Machine-learning estimates, not calculations

When YIr<sub>2</sub> (110) grown on PrMg (110) is calculated with surrogate r²SCAN+rVV10, the work of separation is 3.52 J/m². When AlInAs<sub>2</sub> (100) [zincblende (110)] grown on As<sub>2</sub>Se<sub>3</sub> (010) is calculated with surrogate r²SCAN+rVV10, the work of separation is 0.46 J/m². When Ba<sub>4</sub>Sb<sub>2</sub>O (101) grown on ZnO (10-10) is calculated with surrogate r²SCAN+rVV10, the work of separation is 1.34 J/m². We ran surrogate r²SCAN+rVV10 on Pm-3m NiAl(110) on Fd-3m NdPt2(110) and found that its work of separation is 3.11 J/m². We ran surrogate r²SCAN+rVV10 on R-3m GeSb2Te4(0001) on P-3m1 CaO2H2(0001) and found that its work of separation is 0.22 J/m². When TaB (111) grown on Fe<sub>3</sub>Al (111) is calculated with surrogate r²SCAN+rVV10, the work of separation is 4.45 J/m². When Im-3m W(100) on Fm-3m Cu(111) is calculated with surrogate r²SCAN+rVV10, the work of separation is 4.04 J/m². We ran surrogate r²SCAN+rVV10 on Ti<sub>2</sub>InN (0001) grown on zinc-blende BN (100) (remark: this method failed a lab check: work of separation) and found that its work of separation is 5.47 J/m². When YScO<sub>3</sub> (001) grown on HfSiO<sub>4</sub> (101) is calculated with surrogate r²SCAN+rVV10, the work of separation is 1.87 J/m². When Ti (0001) grown on A15 W (100) is calculated with surrogate r²SCAN+rVV10, the work of separation is 5.47 J/m². When FeRh (110) grown on Ba<sub>2</sub>SnO<sub>4</sub> (001) is calculated with surrogate r²SCAN+rVV10 (remark: this method failed a lab check: work of separation), the work of separation is 1.23 J/m². When Ba(110) on B-ended Ta2B(001) (CuAl2 structure) is calculated with surrogate r²SCAN+rVV10 (remark: this method has passed no lab check, and failed one on pairs that react), the work of separation is 2.16 J/m². When P42/nmc ZrO2(101) on C2/c Nb2O5(001) is calculated with surrogate r²SCAN+rVV10, the work of separation is 1.77 J/m². We ran surrogate r²SCAN+rVV10 on WC (11-20) grown on AlAsO<sub>4</sub> (01-12) (remark: this method failed a lab check: work of separation) and found that its work of separation is 2.27 J/m². We ran surrogate r²SCAN+rVV10 on NiGe (001) grown on Pt (110) and found that its work of separation is 3.95 J/m². When the Ni (111)/La<sub>2</sub>SiO<sub>5</sub> (100) (X1 oxyorthosilicate structure) interface is calculated with surrogate r²SCAN+rVV10 (remark: this method failed a lab check: a work of adhesion's change between two substrates), the work of separation is 1.22 J/m². We ran surrogate r²SCAN+rVV10 on MnPS<sub>3</sub> (001) grown on ScAl<sub>3</sub>C<sub>3</sub> (0001) and found that its work of separation is 1.16 J/m². We ran surrogate r²SCAN+rVV10 on the Al<sub>3</sub>Sc (111)/ZnF<sub>2</sub> (100) (rutile structure) interface (remark: this method has passed no lab check, and failed one on pairs that react) and found that its work of separation is 1.17 J/m². When Ra (110) grown on Nb<sub>5</sub>Ge<sub>3</sub> (110) is calculated with surrogate r²SCAN+rVV10, the work of separation is 1.8 J/m². When Ru (0001) grown on SrAl<sub>4</sub>O<sub>7</sub> (100) is calculated with surrogate r²SCAN+rVV10 (remark: this method failed a lab check: work of separation), the work of separation is 0.97 J/m². When Pnma Cr3C(001) on Fm-3m Cu(100) is calculated with surrogate r²SCAN+rVV10, the work of separation is 4.22 J/m². When Ru (0001) grown on RuO<sub>2</sub> (100) is calculated with surrogate r²SCAN+rVV10, the work of separation is 2.87 J/m². When Ir<sub>3</sub>Ge<sub>7</sub> (110) grown on Re (10-10) is calculated with surrogate r²SCAN+rVV10, the work of separation is 3.69 J/m². We ran surrogate r²SCAN+rVV10 on HfH<sub>2</sub> (112) grown on SiO<sub>2</sub> (100) [I-42d] (remark: this method failed a lab check: work of separation) and found that its work of separation is 2.5 J/m².